Machine-learning estimates, not calculations

When P63/mmc Zr(10-10) on Pnma MoGe2(100) is calculated with ML-predicted r2SCAN+rVV10, the W_sep is 3.67 J/m2.
We ran ML-predicted r2SCAN+rVV10 on Ba2PbO4 (001) deposited on ZnRh2O4 (100) and found that its W_sep is 1.83 J/m2.
We ran ML-predicted r2SCAN+rVV10 on CdO (100) deposited on SrBiO3 (10-1) and found that its W_sep is 1.29 J/m2.
When V (110) deposited on TlErS2 (0001) is calculated with ML-predicted r2SCAN+rVV10 (remark: this method failed a lab check: work of separation), the W_sep is 0.95 J/m2.
We ran ML-predicted r2SCAN+rVV10 on YbPd (110) deposited on MgB7 (010) (remark: this method failed a lab check: work of separation) and found that its W_sep is 2.87 J/m2.
We ran ML-predicted r2SCAN+rVV10 on Y2Ti2O7 (110) deposited on SrCl2 (110) and found that its W_sep is 0.72 J/m2.
When BN (0001) (layered boron nitride structure) covered by Be (0001) is calculated with ML-predicted r2SCAN+rVV10 (remark: this method failed its lab check), the W_sep is 0.31 J/m2.
We ran ML-predicted r2SCAN+rVV10 on C2/m Ni3Sn4(100) on Immm LiC(101) (remark: this method failed a lab check: work of separation) and found that its W_sep is 1.45 J/m2.
When Co2AlSi2 (0001) deposited on YNi2 (111) is calculated with ML-predicted r2SCAN+rVV10, the W_sep is 3.39 J/m2.
When P63/mmc Cd(0001) on F-43m CdTe(111)B is calculated with ML-predicted r2SCAN+rVV10 (remark: this method failed a lab check: work of separation), the W_sep is 0.65 J/m2.
When Mo2N (100) deposited on BiCuS2 (001) is calculated with ML-predicted r2SCAN+rVV10 (remark: this method failed a lab check: work of separation), the W_sep is 1.53 J/m2.
We ran ML-predicted r2SCAN+rVV10 on Fm-3m Cu(111) on P42/m PdS(110) (remark: this method failed a lab check: work of separation) and found that its W_sep is 1.67 J/m2.
We ran ML-predicted r2SCAN+rVV10 on Li2CeP2 (10-11) deposited on BaO (100) and found that its W_sep is 0.94 J/m2.
We ran ML-predicted r2SCAN+rVV10 on F-43m AlP(100) on P63/mmc TlInS2(0001) and found that its W_sep is 0.35 J/m2.
When TiO (201) deposited on CaSe (100) is calculated with ML-predicted r2SCAN+rVV10 (remark: this method failed a lab check: work of separation), the W_sep is 0.95 J/m2.
When PdGa (100) deposited on ZnO2H2 (101) is calculated with ML-predicted r2SCAN+rVV10 (remark: this method failed a lab check: work of separation), the W_sep is 0.69 J/m2.